Estimates from a network trained on simulations for known or invented materials (not first-principles results):

[ML-r2SCAN+rVV10 with HSE06 band edges] MgCd3Te4 (P-43m), Sr on Cd's site, in the growth that favours it most (remark: further charges may be stable): formation energy with Fermi level in mid gap = 1.08 eV
[ML-r2SCAN] Sc2Mg2Cu2AuZn (P-4m2), Cu and Zn on each other's sites, charge: 0: energy to exchange two nearby atoms = -0.07 eV